Machine-learning estimates, not calculations

At the ML-predicted HSE06 level, an interstitial hydrogen atom adjacent to an interstitial manganese atom in monoclinic hafnium dioxide (space group P2_1/c, #14) shows an E_b (positive means attraction) for (H_i–Mn_i)^2- from H_i^- + Mn_i^- of 0.1 eV.